Machine-learning estimates, not calculations

{"formula": "CaMgC2O6(10-11) [R-3]/Cr2O3(01-12) [R-3c] interface", "xc": "surrogate r²SCAN+rVV10", "work of separation W_sep [J/m2]": 1.1}
{"formula": "F-43m AlAs(110) on R-3 CaSnO3(01-12)", "xc": "surrogate r²SCAN+rVV10", "work of separation W_sep [J/m2]": 1.6}
{"formula": "Rh(001) on Hf-ended SrHfO3(010) (orthorhombic perovskite structure)", "xc": "surrogate r²SCAN+rVV10", "remark": "this method failed a lab check: a work of adhesion's change between two substrates", "work of separation W_sep [J/m2]": 1.7}
{"formula": "Cmc21 Bi2GeO5(100) on F-43m ZnS(110)", "xc": "surrogate r²SCAN+rVV10", "work of separation W_sep [J/m2]": 0.8}
{"formula": "Ru2Si(010) [Pnma]/LaZn(110) [Pm-3m] interface", "xc": "surrogate r²SCAN+rVV10", "work of separation W_sep [J/m2]": 3.3}
{"formula": "ScTe(10-10) [P63/mmc]/ScSi(010) [Cmcm] interface", "xc": "surrogate r²SCAN+rVV10", "work of separation W_sep [J/m2]": 0.7}
{"formula": "CdZnTe2(100) [P-4m2] [zincblende (110)]/CaPtO3(110) [Cmcm] interface", "xc": "surrogate r²SCAN+rVV10", "work of separation W_sep [J/m2]": 1.2}
{"formula": "Pn-3m SiC2N4(110) on P212121 Ag2GeO3(001)", "xc": "surrogate r²SCAN+rVV10", "work of separation W_sep [J/m2]": 0.7}
{"formula": "GaP(110) [F-43m]/BaSiN2(010) [Cmce] interface", "xc": "surrogate r²SCAN+rVV10", "work of separation W_sep [J/m2]": 0.5}
{"formula": "Hf5Al3N(10-10) [P63/mcm]/CaSnO3(001) [Pnma] interface", "xc": "surrogate r²SCAN+rVV10", "remark": "this method failed a lab check: work of separation", "work of separation W_sep [J/m2]": 3.5}
{"formula": "Pmc21 AlInN2(100) [wurtzite (11-20)] on I-4 ZnGa2Se4(100)", "xc": "surrogate r²SCAN+rVV10", "work of separation W_sep [J/m2]": 0.5}
{"formula": "I4mm Pb2ZrTiO6(110) [perovskite (100)] on Pnma BaH2(100)", "xc": "surrogate r²SCAN+rVV10", "work of separation W_sep [J/m2]": 1.7}
{"formula": "ZrB2(10-11) [P6/mmm]/FeGa3(101) [P42/mnm] interface", "xc": "surrogate r²SCAN+rVV10", "remark": "this method failed a lab check: work of separation", "work of separation W_sep [J/m2]": 3.6}
{"formula": "Ag3Sn(100) [Pmmn]/CaPdF6(01-12) [R-3] interface", "xc": "surrogate r²SCAN+rVV10", "remark": "this method failed a lab check: work of separation", "work of separation W_sep [J/m2]": 1}
{"formula": "HfTe2(0001) [P-3m1]/LaSF(001) [P4/nmm] interface", "xc": "surrogate r²SCAN+rVV10", "remark": "this method failed a lab check: work of separation", "work of separation W_sep [J/m2]": 0.3}
{"formula": "CaMg2Sb2(0001) [P-3m1]/Si(111) [Fd-3m] interface", "xc": "surrogate r²SCAN+rVV10", "work of separation W_sep [J/m2]": 1.5}
{"formula": "P63/mmc Ru(10-11) on Pm-3m CsPbCl3(100)", "xc": "surrogate r²SCAN+rVV10", "remark": "this method failed a lab check: work of separation", "work of separation W_sep [J/m2]": 1.1}
{"formula": "ThN(100) [Fm-3m]/Sr3BiN(110) [Pm-3m] interface", "xc": "surrogate r²SCAN+rVV10", "remark": "this method failed a lab check: work of separation", "work of separation W_sep [J/m2]": 0.6}
{"formula": "Pmmn Cu3Ge(001) on P-62m TaN(10-10)", "xc": "surrogate r²SCAN+rVV10", "work of separation W_sep [J/m2]": 3}
{"formula": "Co(110) [Fm-3m]/YMg(110) [Pm-3m] interface", "xc": "surrogate r²SCAN+rVV10", "work of separation W_sep [J/m2]": 3}
{"formula": "Fm-3m VN(100) on P4/mmm CoPt(001)", "xc": "surrogate r²SCAN+rVV10", "work of separation W_sep [J/m2]": 3.6}
{"formula": "Mg(0001)/MoB(110)", "xc": "surrogate r²SCAN+rVV10", "remark": "this method has passed no lab check, and failed one on pairs that react", "work of separation W_sep [J/m2]": 2.5}
{"formula": "Zr2Si(101) [I4/mcm]/La(0001) [P63/mmc] interface", "xc": "surrogate r²SCAN+rVV10", "work of separation W_sep [J/m2]": 2.6}
{"formula": "TaB(111) [Cmcm]/Ti5Si3(10-11) [P63/mcm] interface", "xc": "surrogate r²SCAN+rVV10", "work of separation W_sep [J/m2]": 4.7}
{"formula": "ErSb(100) [Fm-3m]/GdSb(100) [Fm-3m] interface", "xc": "surrogate r²SCAN+rVV10", "work of separation W_sep [J/m2]": 1.6}
{"formula": "YScO3(001) [Pnma]/BaSiN2(010) [Cmce] interface", "xc": "surrogate r²SCAN+rVV10", "work of separation W_sep [J/m2]": 0.5}
{"formula": "ZrSiS(001) [P4/nmm]/InN(0001)B [P63mc] interface", "xc": "surrogate r²SCAN+rVV10", "remark": "this method failed a lab check: work of separation", "work of separation W_sep [J/m2]": 1}
{"formula": "ZrTe5(010) [Cmcm]/La3TaO7(110) [Cmcm] interface", "xc": "surrogate r²SCAN+rVV10", "remark": "this method failed a lab check: work of separation", "work of separation W_sep [J/m2]": 0.4}
{"formula": "R-3c GaBO3(10-14) on R-3m RbLuSe2(10-14)", "xc": "surrogate r²SCAN+rVV10", "work of separation W_sep [J/m2]": 0.6}
{"formula": "Zn(0001) [P63/mmc]/MoO2(100) [P42/mnm] interface", "xc": "surrogate r²SCAN+rVV10", "work of separation W_sep [J/m2]": 0.7}
{"formula": "Im-3m Ta(110) on Pnma Pd3B(001)", "xc": "surrogate r²SCAN+rVV10", "work of separation W_sep [J/m2]": 4.3}
{"formula": "MnGa(001) [P4/mmm]/Pt(100) [Fm-3m] interface", "xc": "surrogate r²SCAN+rVV10", "work of separation W_sep [J/m2]": 6.2}